Surrogate-model predictions

{"compound": "P-4m2 AlGaAs2(100) [zincblende (110)] on P4/mmm TlAlF4(001)", "method": "ML-predicted r2SCAN+rVV10", "work of separation [J/m²]": 0.19}
{"compound": "La(001) on C-ended W2C(110) (ζ-Fe2N structure)", "method": "ML-predicted r2SCAN+rVV10", "remark": "this method has passed no lab check, and failed one on pairs that react", "work of separation [J/m²]": 3.21}
{"compound": "LiGa(111) [Fd-3m] with a MoSi2(110) [I4/mmm] overlayer", "method": "ML-predicted r2SCAN+rVV10", "work of separation [J/m²]": 1.8}
{"compound": "HfS2(0001) [P-3m1] with a FePt(100) [P4/mmm] overlayer", "method": "ML-predicted r2SCAN+rVV10", "remark": "this method failed a lab check: work of separation", "work of separation [J/m²]": 1.38}
{"compound": "GaP(110) [F-43m] with a Co2FeAl(100) [Fm-3m] overlayer", "method": "ML-predicted r2SCAN+rVV10", "remark": "this method failed a lab check: work of separation", "work of separation [J/m²]": 3.13}
{"compound": "Cs2Se3(010) [Cmc2_1] with a SrZrO3(100) [Pm-3m] overlayer", "method": "ML-predicted r2SCAN+rVV10", "work of separation [J/m²]": 0.57}
{"compound": "AlWO4(20-1) [C2/m] with a NiGe(011) [Pnma] overlayer", "method": "ML-predicted r2SCAN+rVV10", "remark": "this method failed a lab check: work of separation", "work of separation [J/m²]": 0.72}
{"compound": "Sr(001)/CoSi2(110) (fluorite type)", "method": "ML-predicted r2SCAN+rVV10", "remark": "this method has passed no lab check, and failed one on pairs that react", "work of separation [J/m²]": 1.88}
{"compound": "SrIn2P2(0001) [P6_3/mmc] with a Mo3Ge(100) [Pm-3n] overlayer", "method": "ML-predicted r2SCAN+rVV10", "remark": "this method failed a lab check: work of separation", "work of separation [J/m²]": 2.8}
{"compound": "V5Si3(101) [I4/mcm] with a Nb2GaC(0001) [P6_3/mmc] overlayer", "method": "ML-predicted r2SCAN+rVV10", "work of separation [J/m²]": 4.8}
{"compound": "Hf3Si2(100) [P4/mbm] with an YZn(110) [Pm-3m] overlayer", "method": "ML-predicted r2SCAN+rVV10", "work of separation [J/m²]": 2.67}
{"compound": "Pm-3m LaZn(110) on P-6m2 TaN(11-20)", "method": "ML-predicted r2SCAN+rVV10", "work of separation [J/m²]": 3.61}
{"compound": "4H SiC(0001)A with a TiS2(0001) [P-3m1] overlayer", "method": "ML-predicted r2SCAN+rVV10", "work of separation [J/m²]": 2.12}
{"compound": "I4/mcm Mo5Ge3(101) on I4/mmm NbPd3(112)", "method": "ML-predicted r2SCAN+rVV10", "work of separation [J/m²]": 3.85}
{"compound": "Hf(0001) [P6_3/mmc] with an YSi2(10-10) [P6/mmm] overlayer", "method": "ML-predicted r2SCAN+rVV10", "work of separation [J/m²]": 3.71}
{"compound": "Rb2Te(110) [Fm-3m] with an InGaN2(100) [Pmc2_1] [wurtzite (11-20)] overlayer", "method": "ML-predicted r2SCAN+rVV10", "work of separation [J/m²]": 0.66}
{"compound": "Ti3AlC2(0001) [P6_3/mmc] with an Ir3Si(101) [I4/mcm] overlayer", "method": "ML-predicted r2SCAN+rVV10", "work of separation [J/m²]": 6.24}
{"compound": "LaMg(111) [Pm-3m] with a WB2(0001) [P6_3/mmc] overlayer", "method": "ML-predicted r2SCAN+rVV10", "work of separation [J/m²]": 3.01}
{"compound": "LaPd3(111) [Pm-3m] with a NbAs(001) [I4_1md] overlayer", "method": "ML-predicted r2SCAN+rVV10", "work of separation [J/m²]": 2.85}
{"compound": "LaPt2(111) [Fd-3m] with an YB2(10-10) [P6/mmm] overlayer", "method": "ML-predicted r2SCAN+rVV10", "work of separation [J/m²]": 3.66}
{"compound": "LaNbO4(22-1) [C2/c] with a PdCoO2(01-12) [R-3m] overlayer", "method": "ML-predicted r2SCAN+rVV10", "remark": "this method failed a lab check: work of separation", "work of separation [J/m²]": 1.28}
{"compound": "LaYO3(001) [Pnma] with a Mo3Si(110) [Pm-3n] overlayer", "method": "ML-predicted r2SCAN+rVV10", "remark": "this method failed a lab check: work of separation", "work of separation [J/m²]": 2.21}
{"compound": "Al(111)/BeAl2O4(100) (olivine type)", "method": "ML-predicted r2SCAN+rVV10", "remark": "this method failed a lab check: a work of adhesion's change between two substrates", "work of separation [J/m²]": 1.43}
{"compound": "I4/mcm Ta5Si3(110) on P-1 Mg2V2O7(001)", "method": "ML-predicted r2SCAN+rVV10", "remark": "this method failed a lab check: work of separation", "work of separation [J/m²]": 2.12}
{"compound": "ZnCN2(100) [I-42d] with a ZrNi3(10-10) [P6_3/mmc] overlayer", "method": "ML-predicted r2SCAN+rVV10", "remark": "this method failed a lab check: work of separation", "work of separation [J/m²]": 1.72}
{"compound": "YNiBi(100) [F-43m] with a Ge(100) [Fd-3m] overlayer", "method": "ML-predicted r2SCAN+rVV10", "work of separation [J/m²]": 1.77}
{"compound": "Sb(0001) on YAlO3(010) (orthorhombic perovskite structure)", "method": "ML-predicted r2SCAN+rVV10", "remark": "this method failed a lab check: a work of adhesion's change between two substrates", "work of separation [J/m²]": 0.89}
{"compound": "Ru5Si3(110) [Pbam] with an Ir2Si(100) [Pnma] overlayer", "method": "ML-predicted r2SCAN+rVV10", "work of separation [J/m²]": 4.74}
{"compound": "Mn5Ge3(10-10) [P6_3/mcm] with a Co2B(211) [I4/mcm] overlayer", "method": "ML-predicted r2SCAN+rVV10", "work of separation [J/m²]": 3.35}
{"compound": "I4/mcm W2B(001) on Fm-3m YN(100)", "method": "ML-predicted r2SCAN+rVV10", "remark": "this method failed a lab check: work of separation", "work of separation [J/m²]": 2.66}
{"compound": "ScPd3(111) [Pm-3m] with a MoO2(010) [P2_1/c] overlayer", "method": "ML-predicted r2SCAN+rVV10", "work of separation [J/m²]": 2.15}
{"compound": "InAs(110) [F-43m] with a CaSnO3(01-12) [R-3] overlayer", "method": "ML-predicted r2SCAN+rVV10", "work of separation [J/m²]": 0.66}